ML-r²SCAN with HSE06 band edges gives C substituting for Se in Cu2In2SeS3 (space group C2, No. 5) (at the allowed chemical potentials that minimize its formation energy) (remark: further charges may be stable) a formation energy with the Fermi level at midgap of 3.69 eV.

ML-r²SCAN with HSE06 band edges gives P substituting for S in GeSiS4 (space group I-4, No. 82) (at the allowed chemical potentials that minimize its formation energy) (remark: further charges may be stable) a formation energy with the Fermi level at midgap of 1.48 eV.

ML-r²SCAN+rVV10 with HSE06 band edges predicts that Te on Al's site in AuAlTe2 (space group Ibam) (in the growth that favours it most) (remark: further charges may be stable) has a formation energy with the Fermi level at midgap of 1.98 eV.

ML-r²SCAN with HSE06 band edges predicts that N on Te's site in Sb2TeSe2 (space group P21/c) (in the growth that favours it most) (remark: further charges may be stable) has a formation energy with the Fermi level at midgap of 2.94 eV.

an ML model of the study of a defect (r²SCAN, against HSE06's band edges) gives interstitial Co in zinc metatitanate (space group R-3, No. 148) (remark: further charges may be stable) a ΔE_f of the defect at midgap under optimal growth conditions for its formation of 0.51 eV.

ML-r²SCAN+rVV10 with HSE06 band edges gives Mg substituting for Ga in Ag2GaAlSe4 (space group I-4, No. 82) (at the allowed chemical potentials that minimize its formation energy) (remark: further charges may be stable) a formation energy with the Fermi level at midgap of 0.22 eV.

an ML model of the study of a defect (r²SCAN, against HSE06's band edges) gives F substituting for O in monocalcium aluminate (space group Pnma, No. 62) (remark: further charges may be stable) a ΔE_f of the defect at midgap under optimal growth conditions for its formation of -0.20 eV.

ML-r²SCAN+rVV10 with HSE06 band edges gives a vacancy on the La sublattice in AgMg2LaSe4 (space group I-42m, No. 121) (at the allowed chemical potentials that minimize its formation energy) (remark: further charges may be stable) a formation energy with the Fermi level at midgap of 1.46 eV.

ML-r²SCAN with HSE06 band edges predicts that Ta substituting for Mg in magnesium tungsten oxide (space group P2/c, No. 13) (at the allowed chemical potentials that minimize its formation energy) (remark: further charges may be stable) has a formation energy with the Fermi level at midgap of -1.89 eV.

ML-r²SCAN+rVV10 with HSE06 band edges gives Na substituting for K in K4Y3SbSe8 (space group R-3m, No. 166) (at the allowed chemical potentials that minimize its formation energy) (remark: further charges may be stable) a formation energy with the Fermi level at midgap of -0.02 eV.

ML-r²SCAN with HSE06 band edges predicts that Ni substituting for Zr in Ba2ZrO4 (space group I4/mmm, No. 139) (at the allowed chemical potentials that minimize its formation energy) (remark: further charges may be stable) has a formation energy with the Fermi level at midgap of 0.06 eV.

ML-r²SCAN with HSE06 band edges predicts that Au on Si's site in Zr3SiO8 (space group I-42m) (in the growth that favours it most) (remark: further charges may be stable) has a formation energy with the Fermi level at midgap of 3.03 eV.

ML-r²SCAN with HSE06 band edges predicts that F substituting for O in NaRhGeO4 (space group Pmmn, No. 59) (at the allowed chemical potentials that minimize its formation energy) (remark: further charges may be stable) has a formation energy with the Fermi level at midgap of 1.60 eV.

ML-r²SCAN with HSE06 band edges gives Au substituting for Zn in wurtzstannite copper zinc tin sulfide (at the allowed chemical potentials that minimize its formation energy) (remark: further charges may be stable) a formation energy with the Fermi level at midgap of 0.62 eV.

ML-r²SCAN with HSE06 band edges gives a vacancy on the Sc sublattice in Ra2SrSc2O6 (space group P-1, No. 2) (at the allowed chemical potentials that minimize its formation energy) (remark: further charges may be stable) a formation energy with the Fermi level at midgap of 1.17 eV.

an ML model of the study of a defect (r²SCAN, against HSE06's band edges) gives a vacancy on the H sublattice in silicon nitride imide (space group Cmc2_1, No. 36) (remark: further charges may be stable) a ΔE_f of the defect at midgap under optimal growth conditions for its formation of 1.05 eV.

an ML model of the study of a defect (r²SCAN+rVV10, against HSE06's band edges) predicts that Dy substituting for Zn in zinc(II) sulfide (space group P3_221, No. 154) (remark: further charges may be stable) has a ΔE_f of the defect at midgap under optimal growth conditions for its formation of 1.18 eV.

ML-r²SCAN with HSE06 band edges predicts that a native Er interstitial in KErS2 (space group R-3m, No. 166) (at the allowed chemical potentials that minimize its formation energy) (remark: further charges may be stable) has a formation energy with the Fermi level at midgap of 1.56 eV.

ML-r²SCAN with HSE06 band edges gives Tl substituting for Be in Be2NbN3 (space group C2/c, No. 15) (at the allowed chemical potentials that minimize its formation energy) (remark: further charges may be stable) a formation energy with the Fermi level at midgap of 3.50 eV.

an ML model of the study of a defect (r²SCAN, against HSE06's band edges, with one trapped carrier's self-interaction removed) gives Pb substituting for In in cadmium indium selenide (space group C2/c, No. 15) (remark: further charges may be stable) a ΔE_f of the defect at midgap under optimal growth conditions for its formation of 0.66 eV.

ML-r²SCAN+rVV10 with HSE06 band edges predicts that a vacancy on the In sublattice in LaInSe2 (space group Fd-3m, No. 227) (at the allowed chemical potentials that minimize its formation energy) (remark: further charges may be stable) has a formation energy with the Fermi level at midgap of -0.47 eV.

an ML model of the study of a defect (r²SCAN, against HSE06's band edges) gives interstitial Ba in boron phosphide (space group R3m, No. 160) (remark: further charges may be stable) a ΔE_f of the defect at midgap under optimal growth conditions for its formation of 8.64 eV.

ML-r²SCAN+rVV10 with HSE06 band edges predicts that interstitial Te in MgMnTe2 (space group P-4m2) (in the growth that favours it most) (remark: further charges may be stable) has a formation energy with the Fermi level at midgap of 1.56 eV.

an ML model of the study of a defect (r²SCAN, against HSE06's band edges) gives interstitial H in CaLaY3O7 (space group P2_1, No. 4) (remark: further charges may be stable) a ΔE_f of the defect at midgap under optimal growth conditions for its formation of 0.86 eV.

an ML model of the study of a defect (r²SCAN+rVV10, against HSE06's band edges) predicts that interstitial H in InGa2AlAs4 (space group I-42m) (remark: further charges may be stable) has a ΔE_f of the defect at midgap under optimal growth conditions for its formation of 2.01 eV.

ML-r²SCAN with HSE06 band edges gives Ti substituting for Sn in Ta2FePtSn2 (space group I-42d, No. 122) (at the allowed chemical potentials that minimize its formation energy) (remark: further charges may be stable) a formation energy with the Fermi level at midgap of 1.93 eV.

ML-r²SCAN+rVV10 with HSE06 band edges gives Sb on the Tl site in Tl2YSb4O12Cl (space group P-31c, No. 163) (at the allowed chemical potentials that minimize its formation energy) (remark: further charges may be stable) a formation energy with the Fermi level at midgap of 1.76 eV.

ML-r²SCAN+rVV10 with HSE06 band edges gives Sc vacancy in ScSbS3 (space group R3m) (in the growth that favours it most) (remark: further charges may be stable) a formation energy with the Fermi level at midgap of 0.17 eV.

an ML model of the study of a defect (r²SCAN, against HSE06's band edges, with one trapped carrier's self-interaction removed) predicts that Nb substituting for Zr in ZrSnO4 (space group Cmmm, No. 65) (remark: further charges may be stable) has a ΔE_f of the defect at midgap under optimal growth conditions for its formation of -0.48 eV.

ML-r²SCAN with HSE06 band edges predicts that F substituting for S in TlAlGeS3 (space group P2_1/m, No. 11) (at the allowed chemical potentials that minimize its formation energy) (remark: further charges may be stable) has a formation energy with the Fermi level at midgap of 1.24 eV.

ML-r²SCAN with HSE06 band edges predicts that interstitial H in Sr2Ti3O8 (space group C2/m, No. 12) (at the allowed chemical potentials that minimize its formation energy) (remark: further charges may be stable) has a formation energy with the Fermi level at midgap of -0.14 eV.